Machine-learning estimates, not calculations

compound, method, remark, separation work [J/m²]
YGe(010) on an Ag2BaS2(0001) substrate, ML-predicted r2SCAN+rVV10, this method failed a lab check: work of separation, 1.59
Nb2AlC(0001) on a GeS(100) substrate, ML-predicted r2SCAN+rVV10, this method failed a lab check: work of separation, 3.11
hexagonal Co(0001) on a GeSe(100) substrate, ML-predicted r2SCAN+rVV10, this method failed a lab check: work of separation, 1.61
ThN(100) on a NiSb2(010) substrate, ML-predicted r2SCAN+rVV10, -, 1.7
HfB12(110) on a Pd4S(001) substrate, ML-predicted r2SCAN+rVV10, -, 4.35
PtSn2(110) on a PdS(110) substrate, ML-predicted r2SCAN+rVV10, this method failed a lab check: work of separation, 1.37
Pm-3m TiRe(100) on I4/mcm RbN3(001), ML-predicted r2SCAN+rVV10, this method failed a lab check: work of separation, 1.75
CuInSe2(101) on an AgAlSe2(101) substrate, ML-predicted r2SCAN+rVV10, -, 0.76